Machine-learning estimates, not calculations

HfZrO4 (Pc), Al on Hf's site next to Sr on Hf's site, an ordered alloy
functional: ML-estimated HSE06
remark: shallow levels aren't counted
(0/-) thermodynamic transition level above the valence band edge: 1.03 eV

β-Si3N4, complex of a silicon-on-nitrogen antisite defect and an interstitial manganese atom
functional: ML-estimated HSE06
remark: shallow levels aren't counted
(0/-) thermodynamic transition level above the valence band edge: 4.53 eV

monoclinic HfO2 (P21/c), interstitial Be next to interstitial Cu
functional: estimated HSE06
remark: shallow levels aren't counted
(-/3-) thermodynamic transition level above the valence band edge: 5.65 eV

α-quartz SiO2 (P3221), vacancy of Si next to interstitial K
functional: ML-estimated HSE06
complex binding energy for neutral pair from neutral constituents (positive if bound): 6.55 eV

3C-SiC (F-43m), interstitial Cr next to interstitial N
functional: ML-predicted HSE06
remark: shallow levels aren't counted
(2+/+) thermodynamic transition level above the valence band edge: 0.61 eV

monoclinic ZrO2, complex of a silicon atom occupying a zirconium lattice site and an interstitial manganese atom
functional: ML-HSE06
remark: shallow levels aren't counted
(3+/2+) thermodynamic transition level above the valence band edge: 2.06 eV

Si, complex of an interstitial cobalt atom and an interstitial iron atom
functional: surrogate HSE06
remark: shallow levels aren't counted
(2+/+) thermodynamic transition level below the conduction band edge: 0.87 eV

cubic Y2O3 (Ia-3), N on O's site next to interstitial Co
functional: surrogate HSE06
remark: shallow levels aren't counted
(+/0) thermodynamic transition level above the valence band edge: 2.77 eV